{"compound": "CoPd₇N₁₆", "space_group": "P4̄m2, #115", "method": "ML-HSEsol", "saturation magnetisation μ_0M_s [T]": 0.011}
{"compound": "Al₀.₇₅In₀.₂₅Sb/In₀.₃₇₅Al₀.₅Ga₀.₁₂₅As, (001) orientation, at the in-plane lattice constant of In₀.₂₅Ga₀.₇₅Sb", "method": "ML-HSE06 + SOC", "predicted Eg(second layer) [eV]": 0.525}